Surrogate-model predictions

ML-HSE06 run on 3C-SiC (space group F-43m), Cd occupying one Si site and an empty C lattice site on neighbouring sites finished: binding energy in the neutral charge state = 5.61 eV
ML-predicted HSE06 run on monoclinic Ga2O3, Li interstitial directly beside an interstitial O atom finished: binding energy (Fermi level at the host's own trapped hole's level) = -0.18 eV
ML-predicted HSE06 run on baddeleyite (ZrO2), vacant O site in the first coordination shell of one C atom in an interstitial position (remark: shallow levels aren't counted) finished: ε(+6/+4) − E_V = 2.04 eV
ML-predicted HSE06 run on zinc-blende GaP (space group F-43m), La-on-Ga substitution and one Mo atom in place of a host Ga atom on neighbouring sites (remark: shallow levels aren't counted) finished: transition level above valence band (0/-1) = 1.75 eV